compound  space group  system  method  remark  result
Ga1 O3 P1  R3m, #160  -  ML-r2SCAN  -  hole mass 1.39 m_e
Al1 Ge4 Zr5  P4/mmm, #123  -  ML-r2SCAN  -  bulk modulus 123 GPa
Ir1 Nb2 S6  P4$_{2}$/mnm, #136  -  ML-r2SCAN  -  energy of formation -0.90 eV per atom
Cu1 Mg3 Pt2  Cmmm, #65  -  ML-r2SCAN  -  energy of formation -0.63 eV per atom
AlGaSb$_{2}$ (110) with a Pd$_{3}$Pb overlayer  -  -  ML-r2SCAN  -  interface energy -0.26 J/m²
amorphous Hf37Te30Ta16La17 oxide  -  -  ML-r2SCAN+rVV10  a learned potential made the glass  density 7.16 g/cm³
Ga6 Hf1 N2 Zr8 (101) surface  P2$_{1}$/m, #11  -  ML-r2SCAN  -  work function 3.82 eV
Hf3 O22 Si5 V4  P2/c, #13  -  ML-PBE0  -  energy of formation -3.05 eV per atom
Ag3 Ga2 In1 O15 S3  P3m1, #156  -  ML-r2SCAN  -  mean lattice thermal conductivity with one isotope of each element at 300 K by the Boltzmann equation in r2SCAN 1.00 W/(m K)
K2TiO3  Cmcm  Al on Ti's site, in the growth that favours it most  ML-r2SCAN with HSE06 band edges  further charges may be stable  formation energy with Fermi level in mid gap 0.49 eV
glassy Hf$_{0.72}$P$_{0.28}$O$_{1.56}$N$_{0.39}$  -  -  ML-r2SCAN  a learned potential made the glass  static dielectric constant 15.1
cubic CsCl (110)/TiO$_{2}$ (100) (P4$_{2}$/mnm) heterojunction  -  -  ML-r2SCAN+rVV10 with HSE06 band edges  -  valence offset (film less substrate) 0.65 eV
MoCr22C6  F-43m  -  ML-HSE06  -  estimated band gap 0.00 eV
TiOs  Pm-3m  (210) surface  ML-RPBE  -  adsorption energy of COOH by RPBE -1.82 eV
glassy Al$_{2}$O$_{3}$-Y$_{2}$O$_{3}$-GeO$_{2}$-Ta$_{2}$O$_{5}$ (18.3 mol% Y$_{2}$O$_{3}$, 16.5 mol% GeO$_{2}$ and 8.3 mol% Ta$_{2}$O$_{5}$, balance Al$_{2}$O$_{3}$)  -  -  ML-r2SCAN  a learned potential made the glass  formation energy -3.15 eV/atom
CaMoN2  P63/mmc  -  ML-HSE06  -  electronic permittivity 12.2
amorphous Sr39Si38Mg23 oxynitride with 32% N  -  -  ML-r2SCAN  a learned potential made the glass  formation energy -2.41 eV/atom
Au (111)/Y$_{2}$SiO$_{5}$ ($\bar{1}$11) interface  -  -  ML-r2SCAN+rVV10  this method failed a lab check  work of separation 0.81 J/m²
amorphous As21Sb11Se68  -  -  an ML model of a learned potential  -  density 4.54 g/cm³
Co3 Cs3 Na1 O9 Pa1  Cc, #9  -  ML-r2SCAN+U+rVV10  without LO-TO splitting  top optical phonon 770 cm⁻¹
Co1 Pd4 Zn3 (104) surface  P4/mmm, #123  -  ML-RPBE  -  adsorption energy of N by RPBE 0.83 eV
C10H8BrTcO2  P-1  -  ML-r2SCAN+rVV10  -  bulk modulus 11.4 GPa
Tb2C2O7  Fd-3m  -  ML-HSE06  4f levels left out  estimated band gap 5.78 eV
Hf1 N4 Y4 (001) surface  I4/mmm, #139  -  ML-RPBE  -  adsorption energy of O by RPBE -2.94 eV
Nd1 O4 Ta1  C2/c, #15  -  ML-PBEsol  without LO-TO splitting  top optical phonon 800 cm⁻¹
Be3 Mg1 Se4  C222, #21  -  ML-r2SCAN  -  mean electron mass 0.40 electron masses
TaSe$_{2}$/ML ZrNCl  -  -  ML-r2SCAN+rVV10 with HSE06 band edges  this method failed a lab check  electron barrier 0.99 eV
Sn1 Te1 (100) surface  Pnma, #62  -  ML-r2SCAN  -  surface energy 0.15 J/m²
AlSb$_{0.75}$As$_{0.25}$/Hg$_{0.375}$Cd$_{0.625}$S$_{0.625}$Se$_{0.0625}$Te$_{0.3125}$ heterojunction (substrate: In$_{0.6875}$Ga$_{0.3125}$As(001))  -  -  ML-HSE06+SOC  this method failed a lab check  electron barrier from the first layer into the second -1.25 eV
K1 Na3 S5 U1  I4/m, #87  -  ML-r2SCAN  without LO-TO splitting  top optical phonon 356 cm⁻¹
InAlAs$_{2}$ (001) with a VPt overlayer  -  -  ML-r2SCAN with HSE06 band edges  this method failed a lab check  electron barrier 0.65 eV
Ca1 Cu1 Fe6 O11  P$\bar{4}$2m, #111  hydrogen at an interstitial site  an ML model of the study of a defect (r2SCAN, against HSE06's band edges)  further charges may be stable  defect's formation energy in mid-gap, under the growth that favours it 0.51 eV